{"formula": "Sr2RuPt7Ag3", "sg": "I-4m2, no. 119", "xc": "ML-r2SCAN meta-GGA", "relative change in magnetic moment per unit volumetric strain, (dM/M)/(dV/V)": 1.20}
{"formula": "NiPt7", "sg": "Fm-3m", "xc": "ML-r2SCAN meta-GGA", "relative change in magnetic moment per unit volumetric strain, (dM/M)/(dV/V)": 1.52}
{"formula": "Zr2TaCo2", "sg": "I4/mmm", "xc": "ML-r2SCAN meta-GGA", "relative change in magnetic moment per unit volumetric strain, (dM/M)/(dV/V)": 5.59}
{"formula": "FVS2", "sg": "P63/mmc, no. 194", "xc": "ML-r2SCAN meta-GGA", "relative change in magnetic moment per unit volumetric strain, (dM/M)/(dV/V)": 0.50}
{"formula": "CaCo3O6", "sg": "P-421m, no. 113", "xc": "ML-r²SCAN+U", "relative change in magnetic moment per unit volumetric strain, (dM/M)/(dV/V)": 1.02}
{"formula": "CaCrN2", "sg": "P21/c, no. 14", "xc": "ML-r2SCAN meta-GGA", "relative change in magnetic moment per unit volumetric strain, (dM/M)/(dV/V)": 0.91}
{"formula": "Ir2Pd3Cu", "sg": "P4/mmm, no. 123", "xc": "ML-r2SCAN meta-GGA", "relative change in magnetic moment per unit volumetric strain, (dM/M)/(dV/V)": 7.18}
{"formula": "Zr2MoGe2", "sg": "P4/mbm, no. 127", "xc": "ML-r2SCAN meta-GGA", "relative change in magnetic moment per unit volumetric strain, (dM/M)/(dV/V)": 6.68}
{"formula": "MgHf2Co3", "sg": "P4/mmm, no. 123", "xc": "ML-r2SCAN meta-GGA", "relative change in magnetic moment per unit volumetric strain, (dM/M)/(dV/V)": 1.79}
{"formula": "CeFeHg4", "sg": "I222, no. 23", "xc": "ML-r2SCAN meta-GGA", "relative change in magnetic moment per unit volumetric strain, (dM/M)/(dV/V)": 0.44}
{"formula": "CrSi9Ir17Ru4", "sg": "P-3, no. 147", "xc": "ML-r2SCAN meta-GGA", "relative change in magnetic moment per unit volumetric strain, (dM/M)/(dV/V)": 1.11}
{"formula": "Ba10CoNiP4", "sg": "I4/mcm", "xc": "ML-r²SCAN+rVV10", "relative change in magnetic moment per unit volumetric strain, (dM/M)/(dV/V)": 0.89}
{"formula": "Mn6TaO12", "sg": "R-3, no. 148", "xc": "ML-r²SCAN+U", "relative change in magnetic moment per unit volumetric strain, (dM/M)/(dV/V)": 0.32}
{"formula": "V5Nb4Mn", "sg": "P4/mmm", "xc": "ML-r2SCAN meta-GGA", "relative change in magnetic moment per unit volumetric strain, (dM/M)/(dV/V)": 4.80}
{"formula": "Li2CoNi5", "sg": "Amm2, no. 38", "xc": "ML-r2SCAN meta-GGA", "relative change in magnetic moment per unit volumetric strain, (dM/M)/(dV/V)": 0.62}
{"formula": "Fe4Ir8GeB3", "sg": "R-3m, no. 166", "xc": "ML-r2SCAN meta-GGA", "relative change in magnetic moment per unit volumetric strain, (dM/M)/(dV/V)": 0.45}
{"formula": "Sc11Co4SnIrRh5", "sg": "Cmcm, no. 63", "xc": "ML-r2SCAN meta-GGA", "relative change in magnetic moment per unit volumetric strain, (dM/M)/(dV/V)": 1.60}
{"formula": "BiNi2AlO6", "sg": "P21/c, no. 14", "xc": "ML-r²SCAN+U", "relative change in magnetic moment per unit volumetric strain, (dM/M)/(dV/V)": 0.14}
{"formula": "ScTi10Co4Sb6P2", "sg": "P4mm, no. 99", "xc": "ML-r2SCAN meta-GGA", "relative change in magnetic moment per unit volumetric strain, (dM/M)/(dV/V)": 3.76}
{"formula": "Sr3Zn2RuIn3", "sg": "Amm2, no. 38", "xc": "ML-r2SCAN meta-GGA", "relative change in magnetic moment per unit volumetric strain, (dM/M)/(dV/V)": 2.40}
{"formula": "FeNi6Pt", "sg": "P4/mmm, no. 123", "xc": "ML-r2SCAN meta-GGA", "relative change in magnetic moment per unit volumetric strain, (dM/M)/(dV/V)": 0.63}
{"formula": "Ti12MnFeB10", "sg": "Immm, no. 71", "xc": "ML-r2SCAN meta-GGA", "relative change in magnetic moment per unit volumetric strain, (dM/M)/(dV/V)": 3.47}
{"formula": "HfRu8", "sg": "I4/mmm, no. 139", "xc": "ML-r2SCAN meta-GGA", "relative change in magnetic moment per unit volumetric strain, (dM/M)/(dV/V)": 7.80}
{"formula": "PdCu4", "sg": "Immm, no. 71", "xc": "ML-r2SCAN meta-GGA", "relative change in magnetic moment per unit volumetric strain, (dM/M)/(dV/V)": 1.67}